# Output of a DFT surrogate for known or invented materials

Crystal & Symmetry & Method & Electron effective mass [electron masses] \\
\hline
F8 Hg1 Pb2 Sr1 & Pmmm & ML-r2SCAN meta-GGA & 0.88 \\
CsNbS4 & C2/c & ML-r2SCAN+rVV10 & 1.44 \\